Estimates from a network trained on simulations for known or invented materials:

## junction between LaGaO₃ and CaₓPb₁₋ₓSnO₃ (x = 0.5) on SrTiO₃(001)
an ML model of a dielectric-dependent hybrid + SOC results
remark: this method failed a lab check
hole barrier from the first layer into the second: -0.9 eV

## junction between Sr₀.₅Pb₀.₅Zr₀.₂₅Ti₀.₇₅O₃ and CaZrO₃ on LaAlO₃(001)
an ML model of a dielectric-dependent hybrid + SOC results
remark: this method failed a lab check
hole barrier from the first layer into the second: 1.5 eV

## junction between KₓAg₁₋ₓSbO₃ (x = 0.5) and KTaₓNb₁₋ₓO₃ (x = 0.75) on SrTiO₃(001)
an ML model of a dielectric-dependent hybrid + SOC results
remark: this method failed a lab check
hole barrier from the first layer into the second: 0.7 eV

## junction between SrHfO₃ and KₓAg₁₋ₓTaO₃ (x = 0.5) on Ba₀.₅Sr₀.₅TiO₃(001)
an ML model of a dielectric-dependent hybrid + SOC results
remark: this method failed a lab check
hole barrier from the first layer into the second: -0.6 eV

## β-Al0.75In0.25GaO3/β-Al0.5Ga1.5O3 on β-Al0.75Ga1.25O3(−201)
an ML model of a dielectric-dependent hybrid + SOC results
remark: this method failed a lab check
hole barrier from the first layer into the second: 0.1 eV

## junction between KₓAg₁₋ₓSbO₃ (x = 0.5) and PbZrₓTi₁₋ₓO₃ (x = 0.25) on KNbO₃(001)
an ML model of a dielectric-dependent hybrid + SOC results
remark: this method failed a lab check
hole barrier from the first layer into the second: -0.6 eV

## junction between BiScₓIn₁₋ₓO₃ (x = 0.5) and KTaₓNb₁₋ₓO₃ (x = 0.5) on LaScO₃(001)
an ML model of a dielectric-dependent hybrid + SOC results
remark: this method failed a lab check
hole barrier from the first layer into the second: 0.6 eV

## SrZr0.25Ti0.75O3/NaSbO3 on LaAl0.5Ga0.5O3(001)
an ML model of a dielectric-dependent hybrid + SOC results
remark: this method failed a lab check
hole barrier from the first layer into the second: 1.0 eV

## junction between KₓNa₁₋ₓTaO₃ (x = 0.5) and K₀.₅Ag₀.₅Nb₀.₇₅Sb₀.₂₅O₃ on SrTiO₃(001)
an ML model of a dielectric-dependent hybrid + SOC results
remark: this method failed a lab check
hole barrier from the first layer into the second: -0.5 eV

## junction between CaₓPb₁₋ₓHfO₃ (x = 0.5) and SrSnO₃ on BaSnO₃(001)
an ML model of a dielectric-dependent hybrid + SOC results
remark: this method failed a lab check
hole barrier from the first layer into the second: 1.5 eV

## junction between β-AlₓIn₁₋ₓGaO₃ (x = 0.75) and β-(AlₓGa₁₋ₓ)₂O₃ (x = 0.75) on β-Al₀.₅In₀.₅GaO₃(010)
an ML model of a dielectric-dependent hybrid + SOC results
remark: this method failed a lab check
hole barrier from the first layer into the second: 0.2 eV

## junction between CaZrₓTi₁₋ₓO₃ (x = 0.75) and Sr₀.₅Pb₀.₅Hf₀.₇₅Ti₀.₂₅O₃ on SrTiO₃(001)
an ML model of a dielectric-dependent hybrid + SOC results
remark: this method failed a lab check
hole barrier from the first layer into the second: -1.3 eV

## BiScO3/CaSnO3 on La0.5Bi0.5GaO3(001)
an ML model of a dielectric-dependent hybrid + SOC results
remark: this method failed a lab check
hole barrier from the first layer into the second: 1.8 eV

## Sr0.5Pb0.5Hf0.25Ge0.75O3/YAl0.75In0.25O3 on Sr0.5Pb0.5Hf0.25Ge0.75O3(001)
an ML model of a dielectric-dependent hybrid + SOC results
remark: this method failed a lab check
hole barrier from the first layer into the second: 0.9 eV

## junction between BiLuO₃ and BaTiO₃ on AgNbO₃(001)
an ML model of a dielectric-dependent hybrid + SOC results
remark: this method failed a lab check
hole barrier from the first layer into the second: 0.9 eV

## junction between BaTiO₃ and NaSbO₃ on NaTa₀.₅Sb₀.₅O₃(001)
an ML model of a dielectric-dependent hybrid + SOC results
remark: this method failed a lab check
hole barrier from the first layer into the second: 1.3 eV

## K0.5Na0.5NbO3/LaAl0.75In0.25O3 on SrTiO3(001)
an ML model of a dielectric-dependent hybrid + SOC results
remark: this method failed a lab check
hole barrier from the first layer into the second: 0.1 eV

## junction between β-AlₓIn₁₋ₓGaO₃ (x = 0.75) and β-Al₁.₅In₀.₂₅Ga₀.₂₅O₃ on β-Al₀.₅In₀.₅GaO₃(001)
an ML model of a dielectric-dependent hybrid + SOC results
remark: this method failed a lab check
hole barrier from the first layer into the second: 0.3 eV

## junction between SrGeO₃ and PbHfₓTi₁₋ₓO₃ (x = 0.25) on PrScO₃(001)
an ML model of a dielectric-dependent hybrid + SOC results
remark: this method failed a lab check
hole barrier from the first layer into the second: -0.8 eV

## junction between KNbO₃ and PbTiO₃ on NdGaO₃(001)
an ML model of a dielectric-dependent hybrid + SOC results
remark: this method failed a lab check
hole barrier from the first layer into the second: -1.2 eV

## junction between PbTiO₃ and BaₓCa₁₋ₓTiO₃ (x = 0.5) on KNbO₃(001)
an ML model of a dielectric-dependent hybrid + SOC results
remark: this method failed a lab check
hole barrier from the first layer into the second: 0.9 eV

## SrTiO3/K0.5Ag0.5Nb0.75Sb0.25O3 on K0.5Ag0.5TaO3(001)
an ML model of a dielectric-dependent hybrid + SOC results
remark: this method failed a lab check
hole barrier from the first layer into the second: 0.2 eV

## BaTi0.5Ge0.5O3/PbSn0.5Ti0.5O3 on Ba0.5Sr0.5Sn0.5Ge0.5O3(001)
an ML model of a dielectric-dependent hybrid + SOC results
remark: this method failed a lab check
hole barrier from the first layer into the second: -0.8 eV

## β-Al0.25Ga1.75O3/β-InScO3 on β-Al0.5Ga1.5O3(010)
an ML model of a dielectric-dependent hybrid + SOC results
remark: this method failed a lab check
hole barrier from the first layer into the second: -0.3 eV

## junction between PbTiO₃ and LaScO₃ on SrZrO₃(001)
an ML model of a dielectric-dependent hybrid + SOC results
remark: this method failed a lab check
hole barrier from the first layer into the second: 1.1 eV

## junction between LaScO₃ and PbSnO₃ on SrZrO₃(001)
an ML model of a dielectric-dependent hybrid + SOC results
remark: this method failed a lab check
hole barrier from the first layer into the second: -0.6 eV

## junction between β-(InₓGa₁₋ₓ)₂O₃ (x = 0.125) and β-Al₀.₇₅In₀.₅Ga₀.₇₅O₃ on β-Al₀.₇₅Ga₁.₂₅O₃(001)
an ML model of a dielectric-dependent hybrid + SOC results
remark: this method failed a lab check
hole barrier from the first layer into the second: -0.1 eV

## junction between SrSnO₃ and Ba₀.₅Pb₀.₅Zr₀.₅Ge₀.₅O₃ on SrSnO₃(001)
an ML model of a dielectric-dependent hybrid + SOC results
remark: this method failed a lab check
hole barrier from the first layer into the second: -1.1 eV

## LaGaO3/K0.5Ag0.5NbO3 on LaGaO3(001)
an ML model of a dielectric-dependent hybrid + SOC results
remark: this method failed a lab check
hole barrier from the first layer into the second: -0.6 eV

## junction between β-Al₀.₅In₀.₂₅Ga₁.₂₅O₃ and β-AlₓIn₁₋ₓGaO₃ (x = 0.5) on β-Al₀.₂₅Ga₁.₇₅O₃(001)
an ML model of a dielectric-dependent hybrid + SOC results
remark: this method failed a lab check
hole barrier from the first layer into the second: -0.2 eV

## junction between β-(AlₓGa₁₋ₓ)₂O₃ (x = 0.375) and β-Al₀.₂₅In₀.₂₅Ga₁.₅O₃ on β-Al₁.₂₅In₀.₂₅Ga₀.₅O₃(010)
an ML model of a dielectric-dependent hybrid + SOC results
remark: this method failed a lab check
hole barrier from the first layer into the second: 0.0 eV

## junction between BaSnₓTi₁₋ₓO₃ (x = 0.25) and KₓNa₁₋ₓTaO₃ (x = 0.5) on NdScO₃(001)
an ML model of a dielectric-dependent hybrid + SOC results
remark: this method failed a lab check
hole barrier from the first layer into the second: 0.1 eV